Hf2Ir3Pt3 [Pmmm] | ML-r²SCAN | rms band velocity at the Fermi level 5.14 ×10⁵ m/s
Ca12Ir6Pd [P63/mmc] | ML-r²SCAN | rms band velocity at the Fermi level 2.88 ×10⁵ m/s
CoRu5Sc6Zn2 [Ama2] | ML-r²SCAN | rms band velocity at the Fermi level 2.91 ×10⁵ m/s
Y2Sn2Al [P4/mbm] | ML-r²SCAN | rms band velocity at the Fermi level 5.32 ×10⁵ m/s
GaLa2Pt3Rh4 [P-6m2] | ML-r²SCAN | rms band velocity at the Fermi level 3.34 ×10⁵ m/s
Ag4Ga2Zn [Immm] | ML-r²SCAN | rms band velocity at the Fermi level 10.8 ×10⁵ m/s
B2Pt4Zn3 [P-1] | ML-r²SCAN | rms band velocity at the Fermi level 6.73 ×10⁵ m/s
MgSe3Y2 [P-3m1] | ML-r²SCAN+rVV10 | rms band velocity at the Fermi level 5.31 ×10⁵ m/s
Al5Ba3Ca2Sn [P-6m2] | ML-r²SCAN | rms band velocity at the Fermi level 4.33 ×10⁵ m/s
CaNi2Pt [Immm] | ML-r²SCAN | rms band velocity at the Fermi level 3.65 ×10⁵ m/s
IZr [P-3m1] | ML-r²SCAN+rVV10 | rms band velocity at the Fermi level 2.42 ×10⁵ m/s
Ge2Mg3 [P-3m1] | ML-r²SCAN | rms band velocity at the Fermi level 7.33 ×10⁵ m/s